Estimated by a model fitted to DFT

Q: What does estimated r²SCAN+rVV10 give for rhombohedral NaN₃(011̄2) covered by HfO₂(010) (Pbca)?
A: The work of separation is 1 J m-2.

Q: What does estimated r²SCAN+rVV10 give for Im-3m Cr(100) on Fddd SrN6(001) (remark: this method failed a lab check: work of separation)?
A: The work of separation is 1.8 J m-2.

Q: What does estimated r²SCAN+rVV10 give for cubic BaSe(100) covered by cubic Mo(110) (remark: this method failed a lab check: work of separation)?
A: The work of separation is 1.2 J m-2.

Task: estimate the estimated r²SCAN+rVV10 result for rhombohedral CuRhO₂(011̄2) covered by cubic Li(100) (remark: this method failed a lab check: work of separation).
Answer: work of separation 2.7 J m-2

Task: estimate the estimated r²SCAN+rVV10 result for cubic MgCu₂(100) covered by cubic Cu(100).
Answer: work of separation 3.3 J m-2

Task: estimate the estimated r²SCAN+rVV10 result for trigonal Co₂AlSi₂(112̄0) covered by tetragonal CoPt(101).
Answer: work of separation 3.7 J m-2

Q: What does estimated r²SCAN+rVV10 give for cubic LuPd(100) covered by monoclinic Cu₆Sn₅(100)?
A: The work of separation is 2.7 J m-2.

Q: What does estimated r²SCAN+rVV10 give for tetragonal V₅Si₃(100) covered by tetragonal MoB(001)?
A: The work of separation is 4.6 J m-2.

Q: What does estimated r²SCAN+rVV10 give for Fd-3m ScNi2(110) on I4/mcm Pt3Ge(112)?
A: The work of separation is 4.4 J m-2.

Q: What does estimated r²SCAN+rVV10 give for a film of Cu₃Au(111) on TiC(110) (remark: this method has passed no lab check, and failed one on pairs that react)?
A: The work of separation is 3.6 J m-2.

Task: estimate the estimated r²SCAN+rVV10 result for monoclinic Ga₄GeO₈(201̄) covered by rhombohedral CaSnF₆(112̄0).
Answer: work of separation 1.3 J m-2

Q: What does estimated r²SCAN+rVV10 give for cubic FeSi(110) covered by cubic TbZn(111) (remark: this method failed a lab check: work of separation)?
A: The work of separation is 3.4 J m-2.

Q: What does estimated r²SCAN+rVV10 give for Cu(001) on BaWO4(101) (scheelite structure) (remark: this method failed a lab check: a work of adhesion's change between two substrates)?
A: The work of separation is 0.6 J m-2.

Q: What does estimated r²SCAN+rVV10 give for HfO₂(100) (Pca2₁) covered by hexagonal V₂AlC(0001) (remark: this method failed a lab check: work of separation)?
A: The work of separation is 2.5 J m-2.

Q: What does estimated r²SCAN+rVV10 give for cubic La₂Zr₂O₇(110) covered by cubic NdPt₂(110) (remark: this method failed a lab check: work of separation)?
A: The work of separation is 1.3 J m-2.

Task: estimate the estimated r²SCAN+rVV10 result for TiSi₂(111) (Fddd) covered by cubic Co(100).
Answer: work of separation 3.9 J m-2

Q: What does estimated r²SCAN+rVV10 give for Fm-3m Ca(111) on P-4m2 AlInP2(100) [zincblende (110)] (remark: this method failed a lab check: work of separation)?
A: The work of separation is 1.8 J m-2.

Q: What does estimated r²SCAN+rVV10 give for orthorhombic Sb₂Se₃(100) covered by hexagonal PtSb(101̄0) (remark: this method failed a lab check: work of separation)?
A: The work of separation is 0.3 J m-2.

Q: What does estimated r²SCAN+rVV10 give for monoclinic ScNbO₄(010) covered by tetragonal Bi₂MgO₆(100)?
A: The work of separation is 1 J m-2.

Q: What does estimated r²SCAN+rVV10 give for cubic V₃Si(100) covered by orthorhombic NbB(010)?
A: The work of separation is 5.4 J m-2.

Task: estimate the estimated r²SCAN+rVV10 result for orthorhombic GeAsSe(001) covered by rhombohedral InF₃(101̄1).
Answer: work of separation 0.3 J m-2

Task: estimate the estimated r²SCAN+rVV10 result for cubic La(100) covered by orthorhombic ScSi(010).
Answer: work of separation 1.9 J m-2

Task: estimate the estimated r²SCAN+rVV10 result for rhombohedral Ba₂PCl(0001) covered by cubic Au(110) (remark: this method failed a lab check: work of separation).
Answer: work of separation 0.6 J m-2

Task: estimate the estimated r²SCAN+rVV10 result for SiO₂(001) (P4₁2₁2) covered by tetragonal Nb₅Si₃(100) (remark: this method failed a lab check: work of separation).
Answer: work of separation 2.5 J m-2

Task: estimate the estimated r²SCAN+rVV10 result for hexagonal LaSeF(0001) covered by hexagonal Ru₇B₃(0001) (remark: this method failed a lab check: work of separation).
Answer: work of separation 1.3 J m-2

Task: estimate the estimated r²SCAN+rVV10 result for I41/a CaWO4(001) on I-42m Ag2ZnSnS4(001).
Answer: work of separation 0.6 J m-2

Task: estimate the estimated r²SCAN+rVV10 result for rhombohedral ZnSnF₆(011̄2) covered by hexagonal V₂AlC(0001) (remark: this method failed a lab check: work of separation).
Answer: work of separation 2.6 J m-2

Task: estimate the estimated r²SCAN+rVV10 result for Rh(001) on Na2O(111) (antifluorite structure) (remark: this method failed a lab check: a work of adhesion's change between two substrates).
Answer: work of separation 0.8 J m-2

Task: estimate the estimated r²SCAN+rVV10 result for cubic C(100) covered by cubic ZrO₂(111).
Answer: work of separation 2.4 J m-2

Task: estimate the estimated r²SCAN+rVV10 result for cubic FeNi₃(110) covered by cubic DyH₂(110).
Answer: work of separation 3.1 J m-2

Task: estimate the estimated r²SCAN+rVV10 result for cubic Mg₂Si(111) covered by rhombohedral RbTmO₂(0001).
Answer: work of separation 0.3 J m-2

Q: What does estimated r²SCAN+rVV10 give for a film of Al₃Sc(111) on B-terminated ReB₂(0001) (remark: this method has passed no lab check, and failed one on pairs that react)?
A: The work of separation is 2.5 J m-2.